Approximate values: calculated results with some random noise added.

According to approximate HSE, the association energy (energy cost of separating the pair) for neutral pair from neutral constituents for a Ge_{Si}-Au_{Si} pair in c-Si equals 0.04 eV.
Note that the approximate HSE association energy (energy cost of separating the pair) for neutral pair from neutral constituents for La on Zr's site next to Sc on Zr's site in monoclinic ZrO2 (P21/c) (remark: the host may rearrange around La_Zr–Sc_Zr(0)) is about 1.64 eV.
Applied to Al on Si's site next to C on Si's site in 3C-SiC (F-43m) (remark: Al_Si(0) may not be converged), approximate HSE gives the association energy (energy cost of separating the pair) for neutral pair from neutral constituents as about 0.44 eV.
Within the approximate HSE approximation, the association energy (energy cost of separating the pair) for neutral pair from neutral constituents for a Zn_{Al}-C_{Al} pair in sapphire (Al₂O₃) takes the value 4.5 eV.
In this work, the association energy (energy cost of separating the pair) for neutral pair from neutral constituents for Mg on Ga's site next to Sn on Ga's site in wurtzite GaN (P63mc) at the approximate HSE level is 3.4 eV.
The association energy (energy cost of separating the pair) for neutral pair from neutral constituents obtained with approximate HSE for a Hf_{Si}-Al_{Si} pair in β-Si₃N₄ (No. 176) is about -0.07 eV.
When Ge on Si's site next to Ti on Si's site in β-Si3N4 (P63/m) is treated with approximate HSE, the association energy (energy cost of separating the pair) for neutral pair from neutral constituents is about -0.08 eV.
For a S_{O}-N_{O} pair in wurtzite ZnO (remark: N_O–S_O can rearrange into a lower defect), the association energy (energy cost of separating the pair) for neutral pair from neutral constituents at the approximate HSE level of theory is about 0.0 eV.
Approximate HSE predicts the association energy (energy cost of separating the pair) for neutral pair from neutral constituents for a Ga_{Si}-Ga_{Si} pair in zincblende SiGe (an ordered alloy) to be 0.2 eV.
Approximate HSE predicts the association energy (energy cost of separating the pair) for neutral pair from neutral constituents for a Hᵢ-Si_{Zn} pair in wurtzite ZnO to be -0.58 eV.
[approximate HSE] The association energy (energy cost of separating the pair) for neutral pair from neutral constituents for Be on Ga's site next to Te on Sb's site in zinc-blende GaSb (F-43m) is about 0.9 eV.
Using approximate HSE, we find that the association energy (energy cost of separating the pair) for neutral pair from neutral constituents for an Y_{Sn}-Y_{Sn} pair in α-SnO (No. 129) is 0.96 eV.
The approximate HSE prediction for the association energy (energy cost of separating the pair) for neutral pair from neutral constituents of a F_{O}-F_{O} pair in monoclinic HfZrO₄ (No. 7, an ordered alloy) is 0.11 eV.
Note that the approximate HSE association energy (energy cost of separating the pair) for neutral pair from neutral constituents for Be on Si's site next to F on C's site in 4H-SiC (P63mc) is 5.64 eV.
For reference, the approximate HSE association energy (energy cost of separating the pair) for neutral pair from neutral constituents for Nb on Hf's site next to Zr on Hf's site in monoclinic HfO2 (P21/c) is about 0.48 eV.
For a Nᵢ-F_{C} pair in 4H-SiC (No. 186) (remark: F_C–N_i can rearrange into a lower defect; N_i can rearrange into a lower defect), the association energy (energy cost of separating the pair) for neutral pair from neutral constituents expected from approximate HSE is about 3.89 eV.
